Surrogate-model predictions

Compound & Symmetry & Case & Functional & Remark & Result \\
\hline
bixbyite indium oxide & - & N diffusing interstitially, charge state -3 & ML-r2SCAN & - & migration barrier 2.15 eV \\
HZO & Pc, monoclinic & B substituting for Hf next to W substituting for Hf, atomically ordered alloy & ML-HSE06 & shallow levels aren't counted & E$_{c}$ − ε(0/-) 1.8 eV \\
monoclinic HfO2 & P21/c & In on Hf's site next to interstitial Fe & surrogate HSE06 & - & E$_{bind}$ ($\mathrm{In_{Hf}}^{-}$ + $\mathrm{Fe_{i}}^{4+}$ → ($\mathrm{In_{Hf}}$-$\mathrm{Fe_{i}}$)$^{3+}$, > 0 is attractive) 1.42 eV \\
quartz (silica) & P3$_{2}$21, trigonal & P substituting for Si next to a H interstitial & estimated HSE06 & shallow levels aren't counted & E$_{c}$ − ε(2+/0) 4.47 eV \\